Estimated by a model fitted to DFT

ML-r2SCAN+rVV10 run on Nd2O2Se (01-11)/NaCl (100) stack finished: work of separation = 0.62 J/m²
ML-r2SCAN+rVV10 run on Ce(111) on Pd-ended PdCoO2(0001) (delafossite structure) (remark: this method has passed no lab check, and failed one on pairs that react) finished: work of separation = 4.84 J/m²
ML-r2SCAN+rVV10 run on FePt (101)/HoRh (111) stack finished: work of separation = 3.37 J/m²
ML-r2SCAN+rVV10 run on F-43m BN(100) on P4/nmm NdOCl(001) finished: work of separation = 0.42 J/m²
ML-r2SCAN+rVV10 run on PrScO3 (101)/Cu3VSe4 (100) stack finished: work of separation = 1.19 J/m²
ML-r2SCAN+rVV10 run on Mo3Si (100)/Si3Ge (110) [diamond structure (100)] stack (remark: this method failed a lab check: work of separation) finished: work of separation = 3.93 J/m²
ML-r2SCAN+rVV10 run on Hf3Si2 (110)/MoGe2 (101) stack finished: work of separation = 3.99 J/m²
ML-r2SCAN+rVV10 run on P63/mmc Ti(0001) on P6/mmm TiB2(0001) finished: work of separation = 8.6 J/m²
ML-r2SCAN+rVV10 run on cubic La2O3 (110)/BaSrTi2O6 (100) [perovskite (110)] stack finished: work of separation = 1.42 J/m²
ML-r2SCAN+rVV10 run on AgBr (111)/Be2C (111) stack finished: work of separation = 0.69 J/m²
ML-r2SCAN+rVV10 run on Fd-3m LiGa(111) on P6/mmm LaGa2(0001) finished: work of separation = 1.99 J/m²
ML-r2SCAN+rVV10 run on Pd4Se (001)/BeSe (100) stack (remark: this method failed a lab check: work of separation) finished: work of separation = 2.14 J/m²
ML-r2SCAN+rVV10 run on R-3m RbLuSe2(10-14) on R-3m RbLuS2(10-14) finished: work of separation = 0.97 J/m²
ML-r2SCAN+rVV10 run on TaC (100)/TiB (001) stack finished: work of separation = 4.55 J/m²
ML-r2SCAN+rVV10 run on ScRh3 (111)/rhombohedral MoS2 (0001) stack (remark: this method failed a lab check: work of separation) finished: work of separation = 1.95 J/m²
ML-r2SCAN+rVV10 run on ZrSiS (001)/Ni3Sn4 (100) stack finished: work of separation = 1.54 J/m²
ML-r2SCAN+rVV10 run on TiN (100)/Ta (100) stack finished: work of separation = 2.9 J/m²
ML-r2SCAN+rVV10 run on LaOF (101)/WS2 (0001) stack finished: work of separation = 0.36 J/m²
ML-r2SCAN+rVV10 run on TaNi3 (010)/TiO (001) stack finished: work of separation = 3.66 J/m²
ML-r2SCAN+rVV10 run on Cu (111)/YSi (010) stack finished: work of separation = 2.41 J/m²
ML-r2SCAN+rVV10 run on Hf3Al3C5 (0001)/V3Ge (111) stack finished: work of separation = 3.86 J/m²
ML-r2SCAN+rVV10 run on RuGa2 (111)/Li2PdO2 (001) stack finished: work of separation = 1.25 J/m²
ML-r2SCAN+rVV10 run on SrHg (110)/YPt2 (110) stack finished: work of separation = 2.42 J/m²
ML-r2SCAN+rVV10 run on Ca (001)/Li2SiO3 (100) interface (remark: this method failed a lab check: a work of adhesion's change between two substrates) finished: work of separation = 0.56 J/m²